Surrogate-model predictions

[surrogate r2SCAN+rVV10] Fe(110)/Y₃Ge₅(001) junction: ideal work of separation (W_sep) = 2.88 J/m²
[surrogate r2SCAN+rVV10] TaN(101̄0) [P6̄m2]/BaNiO₃(101̄0) junction (remark: this method failed a lab check: work of separation): ideal work of separation (W_sep) = 0.47 J/m²
[surrogate r2SCAN+rVV10] TiW(100) [bcc (100)]/Nb₂GaC(0001) junction: ideal work of separation (W_sep) = 4.29 J/m²
[surrogate r2SCAN+rVV10] TaIrTe₄(001)/Cu(111) junction: ideal work of separation (W_sep) = 1.08 J/m²
[surrogate r2SCAN+rVV10] I41md NbP(001) on Fm-3m ScSe(100): ideal work of separation (W_sep) = 1.96 J/m²
[surrogate r2SCAN+rVV10] CaSb₂O₆(101̄2)/Cu₂ZnSnS₄(100) junction: ideal work of separation (W_sep) = 1.05 J/m²
[surrogate r2SCAN+rVV10] P6/mmm MgB2(10-10) on I-42d CuInSe2(110) (remark: this method failed a lab check: work of separation): ideal work of separation (W_sep) = 1.49 J/m²
[surrogate r2SCAN+rVV10] PtSb(101̄1)/BaMoO₃(100) junction: ideal work of separation (W_sep) = 1.42 J/m²